# Surrogate-model predictions for materials that may not exist

[ML-HSE06] Na2BeSiSe4 [Pc]: estimated band gap E_g = 3.73 eV
[ML-HSE06] Th2GeO5 [#164]: estimated band gap E_g = 3.44 eV
[an ML model of an optimally tuned hybrid with spin-orbit coupling] La7CoBr12 [#36]: estimated band gap E_g = 1.22 eV
[ML-HSE06] C12H16CaCl2N4O4 [#15]: estimated band gap E_g = 4.62 eV
[ML-HSE06] BaZrBi2 [#194]: estimated band gap E_g = 0.00 eV
[ML-HSE06] Nb2SiO7F [#65]: estimated band gap E_g = 0.03 eV
[ML-HSE06] CaAl2O4-II: estimated band gap E_g = 6.34 eV
[ML-HSE06] MgBeAl2Si2N6 [#4]: estimated band gap E_g = 6.14 eV
[ML-HSE06] Ge4H6Br8O4 [#43]: estimated band gap E_g = 3.36 eV
[ML-HSE06] Mn2Ge6P3F28 [C2/m]: estimated band gap E_g = 4.91 eV
[ML-HSE06] Y4Sc3S8 [Pmmm]: estimated band gap E_g = 0.00 eV
[ML-DD-RSH-CAM with spin-orbit coupling] Mg6(NO3)(OH)7F4 [P21]: estimated band gap E_g = 8.46 eV